Rough figures, taken from calculations and perturbed at random

Compound; Case; Method; Remark; Transition level below conduction band (+4/+2) [eV]
monoclinic HfO2; (C_O + S_O) complex; approximate HSE06; "C_O–S_O(+4) may not be converged; a level of C_O–S_O may be missing"; 3.81